Estimates for ideal, clean interfaces

P4/mmm CoPt(101) on P4/nmm CaHBr(001); surrogate r2SCAN+rVV10 (remark: this method failed a lab check: work of separation); W_sep: 0.3 J/m^2
W5Si3(101) [I4/mcm] deposited on TbZn(110) [Pm-3m]; surrogate r2SCAN+rVV10; W_sep: 3.4 J/m^2